Formula, Theory, Remark, n-type Schottky barrier [eV]
YB12 on H-terminated diamond(001), ML-r²SCAN with HSE06 band edges, this method failed a lab check, 4.70
VP on SiGe(001), ML-r²SCAN with HSE06 band edges, this method failed a lab check, 0.74
Hf₄CuSi₄ on ZnO(000-1), ML-r²SCAN with HSE06 band edges, this method failed a lab check, 0.08
Zr3In on CdS(10-10), ML-r²SCAN with HSE06 band edges, this method failed a lab check, -0.01